ML-r2SCAN with spin–orbit coupling gives Li₂MgZrO₄ (C2) a conduction-band spin-splitting coefficient α of 0.0548 eV Å. ML-r2SCAN+rVV10 gives OsSbSe (P2₁) (calculated at 300 K) a 100 × κC/(κP + κC) of 0.2. ML-r2SCAN gives Sc₂AlN (P6₃/mmc) an imaginary dielectric function ε2 (interband only) at 5 eV of 7.58. ML-r2SCAN gives BaMgGaFeO₅ (P1̄) a hole Fröhlich coupling constant of 8.0. ML-r2SCAN+rVV10 gives the NiGe (111)–Au (001) interface (remark: this method failed a lab check) a work of adhesion (capped at twice the metal surface energy) of 2.26 J/m^2. ML-r2SCAN predicts that V₃CBi (Cmcm) has an absolute spin polarisation at the Fermi level of 0.1 %. ML-r2SCAN predicts that ZrNbZn (Amm2) has an imaginary dielectric function ε2 (interband only) at 0.75 eV of 66. ML-r2SCAN+rVV10 predicts that cubic InSb (100) with a hexagonal MgTe (101̄0) overlayer has a minimum interfacial distance of 2.87 Å. ML-r2SCAN gives AlSn3 (Pmmn) a density of states at the Fermi level of 0.389 per eV per atom. ML-r2SCAN gives Sr3V2Ga9 (Immm) a R at λ = 650 nm of 54.1 %. ML-r2SCAN predicts that Ca₂CuNi₆Zn₉ (P6/mmm) has an imaginary dielectric function ε2 (interband only) at 1.25 eV of 18.7. ML-r2SCAN gives TaSbO₄ (Pna2₁) a vibrational zero-point energy of 63.7 meV atom⁻¹. ML-r2SCAN gives Ni3Si4 (C2/m) a vibrational free energy F_vib at T = 50 K of 49.4 meV atom⁻¹. ML-r2SCAN predicts that CsAsF₆ (R3̄m) has a hole effective mass along [001] of 14.4 m_0. ML-r2SCAN gives MnCu₄Al₅ (P4/mmm) a R at λ = 450 nm of 63.9 %. ML-r2SCAN gives Ca₂Zr₅Ga₅Cu₃ (Fmm2) an average acoustic velocity of 3.22 km/s.